Formula & Symmetry & Case & Functional & Remark & Result \\
\hline
CrTa₂O₅N & No. 31 & - & ML-PBEsol+U & - & optical permittivity ε_opt 7.03 \\
magnesium metagermanate (MgGeO₃) & No. 61 & Ge-site Ni (Ni_Ge) & ML-r2SCAN with HSE06 band edges & further charges may be stable & acceptor ionization energy (0/−) 2.27 eV \\
melt-quenched amorphous Ge₄₃Se₄₂S₁₅ & - & - & ML-r2SCAN+D3 & a learned potential made the glass & predicted electronic band gap ignoring tail states 1.67 eV \\
NaZnSbSe4 & I-4 & (211) surface & ML-r²SCAN & - & surface energy 0.28 J/m^2 \\